These calculated values have been blurred a little, so none is exact.

Approximate HSE06 | Bi on Si's site next to Ga on Si's site in diamond cubic Si (Fd-3m) | binding energy (positive if they attract) (Bi_Si(+1) + Ga_Si(-1) → Bi_Si–Ga_Si(0)) | about 0.8 eV
Next is the interface of Si1−xGex (x = 0.75) with Si1−xGex (x = 0.53125) on Si0.25Ge0.75(001), where approximate HSE06 + SOC puts the electron barrier from the first layer into the second at -0.26 eV.
When diffusion of interstitial hafnium in hexagonal lanthanum(III) oxide (q = +2, unpaired electrons: 2) (remark: The lowest form's or the saddle's largest moves, in the smaller cell and then in HSE06, add up to over 0.8 Å, so HSE06's value is less sure) is treated with approximate r²SCAN, the migration barrier (within the (0 0 1) plane) is 1.80 eV.
Note on the niobium–nitrogen complex (Nb_{Hf}–N_{i}) in m-hafnium dioxide (remark: Nb_Hf–N_i(-3) can rearrange into a lower defect; Nb_Hf–N_i can rearrange into a lower defect; N_i(-3) can rearrange into a lower defect; the host may rearrange around N_i(-3); N_i can rearrange into a lower defect): binding energy (positive if they attract) (Nb_Hf(0) + N_i(-3) → Nb_Hf–N_i(-3)) with approximate HSE06 is about 0.25 eV.
This section concerns the boron–vacancy pair (BC–VC) in carbon (Fd-3m), whose transition level below conduction band (+1/0) in approximate HSE06 is about 4.19 eV.
The value we adopt for the approximate r²SCAN lowest energy found relative to the nearest pair (charge +2, 2.95 Å apart) of the arsenic–nitrogen complex (AsC–NC) in diamond (carbon) is about 0.36 eV.
The transition level above valence band (+1/0) for a fluorine dopant on an oxygen site (FO) in monoclinic zirconium oxide, according to approximate PBE0, is 5.52 eV.
Property: work of separation; system: LaScO3 (100) (Pnma) on top of Bi2MoO6 (100) (Pca21); approximate r2SCAN+rVV10 value: about 1.57 J/m².
The approximate r²SCAN result for the unrelaxed work of separation of amorphous SiO2 with a Co3Rh metal gate (remark: a learned potential made the glass) is 0.7 J/m².
